At the ML-r²SCAN+rVV10 level, an iridium oxide (110) contact to 1L-GaTe shows a work of separation without relaxation of 0.6 J/m².

According to ML-r²SCAN+U+rVV10, TiTeCl$_{3}$ [R3m] has a G-modulus of 9 GPa.

At the ML-r²SCAN+rVV10 level, Fr$_{2}$La$_{3}$SnI$_{14}$Br$_{4}$ [P1] shows a m$_{h}$* of 4 m_e.

According to ML-r2SCAN meta-GGA, Cs$_{3}$KTe$_{2}$ [P$\bar{4}$m2] (temperature: 300) has an average lattice thermal conductivity κ$_{L}$ at 300 K without isotope scattering (Boltzmann transport equation, r2SCAN) of 0.7 W/m-K.

At the ML-r²SCAN+rVV10 level, Mg$_{2}$Co$_{4}$Br$_{3}$Cl$_{3}$ [P4/ncc] shows an estimated energy band gap of 0.2 eV.

According to ML-r2SCAN meta-GGA, CaV$_{2}$O(P$_{4}$O$_{13}$)(P$_{2}$O$_{7}$) [Pnma] has an estimated energy band gap of 1.9 eV.

According to ML-r2SCAN meta-GGA, YAgAl$_{4}$Ge$_{2}$ [R$\bar{3}$m] has an incompressibility of 84 GPa.

According to ML-r2SCAN meta-GGA, the ErGa$_{2}$/boron phosphide (001) interface has a specific interfacial energy of 0.9 J/m².

According to an ML model of a learned potential, a-SiTaYOxNy (Si:Ta:Y = 54:27:19, O:N = 95:5) has a mass per unit volume of 4.3 g/cm^3.

According to ML-HSE06 with spin–orbit coupling, the In$_{0.1875}$Ga$_{0.8125}$As$_{0.25}$P$_{0.75}$–Al$_{0.3125}$Ga$_{0.6875}$As$_{0.25}$P$_{0.75}$ heterointerface (substrate: GaP(001)) (remark: this method failed a lab check) has a valence band offset ΔE$_{v}$ (positive if lower in the second layer) of 0.3 eV.

At the ML-r2SCAN meta-GGA level, Zr$_{8}$TaNb$_{3}$C$_{4}$N$_{8}$ [P3m1] shows a plasma energy ħω_p of 4.9 eV.

According to ML-r2SCAN meta-GGA, the palladium monosilicide/β-Ga$_{2}$O$_{3}$ (100) interface has a specific interfacial energy of 0.1 J/m².

At the ML-r²SCAN+rVV10 level, the (107) surface of Lu2Ni2Al [Immm] shows a work function φ of 3.8 eV.

According to ML-HSE06 hybrid DFT, Al on Zn's site in ZnV2O6 [Pbcn] (remark: further charges may be stable) has a transition level ε(+1/0) measured from the VBM of 2.7 eV.

According to ML-DD-RSH-CAM, Fe$_{\mathrm{Li}}$ in Li$_{2}$(OH)I [Pnma] (remark: further charges may be stable) has a transition level ε(+1/0) measured from the VBM of 5.2 eV.

At the ML-r2SCAN meta-GGA level, BaCaNd$_{2}$Al$_{2}$O$_{8}$ [Imm2] (T/K = 300) shows a lattice contribution to thermal conductivity in the isotopically pure limit of 4 W/m-K.